These calculated values have been blurred a little, so none is exact.

The short answer is that the approximate DFT (r2SCAN) energy difference ΔE for Si-site substitution in bulk-like Si, measured from the main interface site for In_Ge or In_Si at the interface between Si and the Si₀.₇₅Ge₀.₂₅(001) substrate (1.66×10¹⁴ per cm²) (remark: the alloy is an ordered stand-in) is 0.2 eV.
For an interstitial copper atom at the interface of In₀.₅Ga₀.₅As grown on (001)-oriented InP (1.43×10¹⁴ per cm²), we find the approximate DFT (r2SCAN) energy of an interstitial at the interface relative to the main interface site to be about 0.0 eV.
Approximate DFT (r2SCAN) | Bi substituting for Ge or Si at the Ge/Si(111) heterointerface (1.95×10¹⁴ per cm²) | energy change on moving the solute from the main interface site to a substitutional site in the 6th Si atomic layer | about -0.05 eV
System: the In₀.₂₅Ga₀.₇₅As/GaAs(001) heterostructure with an interfacial As atom replaced by N (1.56×10¹⁴ per cm²); functional: approximate DFT (r2SCAN); total energy with the impurity replacing As in the first atomic layer of In₀.₂₅Ga₀.₇₅As minus that with it at the main interface site: about 0.03 eV.
Entry for the Si₀.₇₅Ge₀.₂₅/Si(110) heterojunction with Al on an interfacial Ge or Si site (1.19×10¹⁴ per cm²) (remark: the alloy is an ordered stand-in): approximate DFT (r2SCAN) total energy with the impurity replacing Si in the first atomic layer of Si₀.₇₅Ge₀.₂₅ minus that with it at the main interface site = 0.0 eV.
Approximate DFT (r2SCAN) | the Si₀.₅Ge₀.₅/Si(110) heterojunction with Be on an interfacial Ge or Si site (1.19×10¹⁴ per cm²) (remark: the alloy is an ordered stand-in) | energy difference ΔE (Si site in the bulk-like region of Si₀.₅Ge₀.₅ minus main interfacial site) | -0.1 eV
In the approximate hybrid DFT (HSE06) description of the Cl interstitial at the interface between Ge and the Si(001) substrate (1.69×10¹⁴ per cm²) (remark: another sort of site lies lower), the substitutional impurity energy in the first atomic plane of germanium, referenced to the principal interfacial site is about -0.37 eV.
Note on the AlAs/GaAs(001) heterostructure with an interfacial As atom replaced by N (1.56×10¹⁴ per cm²): relative energy (As site in the 2nd atomic layer of AlAs vs. main interface site) with approximate hybrid DFT (HSE06) is 0.0 eV.
For the energy difference ΔE (Ge site in the bulk-like region of Si₀.₇₅Ge₀.₂₅ minus main interfacial site) for Pb_Ge or Pb_Si at the interface between Si and the Si₀.₇₅Ge₀.₂₅(001) substrate (1.66×10¹⁴ per cm²) (remark: the alloy is an ordered stand-in), the approximate DFT (r2SCAN) value is about 0.0 eV.
For Ge on (001)-oriented Si₀.₂₅Ge₀.₇₅ with Bi occupying Ge or Si lattice sites at the interface (1.59×10¹⁴ per cm²) (remark: the alloy is an ordered stand-in), the energy difference ΔE (Ge site in the bulk-like region of Si₀.₂₅Ge₀.₇₅ minus main interfacial site) expected from approximate hybrid DFT (HSE06) is about 0.0 eV.
The approximate DFT (r2SCAN) prediction for the substitutional impurity energy in the third atomic plane of silicon, referenced to the principal interface site of S in place of Si at the interface of GaP on Si(001) (1.69×10¹⁴ per cm²) is about 0.4 eV.
Modelling substitutional As on the Si site at the GaP/Si(001) interface (1.69×10¹⁴ per cm²) with approximate DFT (r2SCAN), one finds that the energy for Si-site substitution in the second atomic layer of Si with respect to the main interfacial site is about 0.02 eV.
In the approximate DFT (r2SCAN) description of Be_Al or Be_In at the In₀.₅Al₀.₅As/InP(001) interface (1.43×10¹⁴ per cm²), the dopant energy when replacing indium in the seventh atomic layer on the InP side, referenced to the principal interface site is about 0.1 eV.
For the energy difference ΔE (Ga site in the bulk-like region of In₀.₅Ga₀.₅P minus main interfacial site) for B in place of Ga or In at the interface of In0.5Ga0.5P on GaAs(001) (1.56×10¹⁴ per cm²), the approximate DFT (r2SCAN) value is 0.1 eV.
Within approximate DFT (r2SCAN), the energy difference, bulk interstitial in Si₀.₇₅Ge₀.₂₅ minus principal interface site for O as an interstitial at the interface of Si0.75Ge0.25 on Si(110) (1.19×10¹⁴ per cm²) (remark: the alloy is an ordered stand-in) comes to 0.01 eV.
For Pb substituting for Ge or Si at the Ge/Si(110) heterointerface (1.59×10¹⁴ per cm²), the energy for Ge-site substitution in the second atomic layer of Ge with respect to the main interfacial site at the approximate hybrid DFT (HSE06) level of theory is about 0.0 eV.
Question: For the Si₀.₅Ge₀.₅/Si(001) heterojunction with Al on an interfacial Ge or Si site (1.69×10¹⁴ per cm²) (remark: the alloy is an ordered stand-in), what is the total energy with the impurity replacing Si in the first atomic layer of Si₀.₅Ge₀.₅ minus that with it at the main interface site in approximate DFT (r2SCAN)? Answer: about 0.1 eV.
At the approximate hybrid DFT (HSE06) level, the energy difference, bulk interstitial in Si₀.₇₅Ge₀.₂₅ minus principal interface site for Na_i at the Si/Si₀.₇₅Ge₀.₂₅(001) heterointerface (1.66×10¹⁴ per cm²) (remark: the alloy is an ordered stand-in) is about 0.01 eV.
